These calculated values have been blurred a little, so none is exact.

With exchange and correlation described by approximate r2SCAN+rVV10 with HSE06 band edges, the valence band step from Sr₂PdO₃ to LiC for a LiC (112) (Immm)/Sr₂PdO₃ (001) (Immm) junction is about -2.2 eV.
The partitioning energy (bulk Si₀.₇₅Ge₀.₂₅ minus bulk Si) that approximate DFT-r2SCAN assigns to the oxygen interstitial defect at the interface formed by Si₀.₇₅Ge₀.₂₅ on the (001) face of silicon (at a coverage of 1.69 × 10¹⁴ atoms cm⁻²) (remark: the alloy is an ordered stand-in; a nearly equal site gives another shift) is about -0.10 eV.
Based on approximate DFT-r2SCAN, the interfacial segregation energy relative to bulk In₀.₅Al₀.₅As for the In₀.₅Al₀.₅As/In₀.₅Ga₀.₅As(001) heterostructure with an interfacial As atom replaced by Bi (at a coverage of 0.72 × 10¹⁴ atoms cm⁻²) is estimated at about -0.21 eV.
For I-43d Sc4C3(100) on I-42m Zr3GeO8(001), the conduction band step from Zr₃GeO₈ to Sc₄C₃ at the approximate r2SCAN+rVV10 with HSE06 band edges level of theory is -0.37 eV.
In approximate DFT-r2SCAN, the solute–vacancy binding energy Eb (Eb > 0 for attraction) associated with the W–vacancy pair moving on the Al sublattice in aluminium is about 0.09 eV.
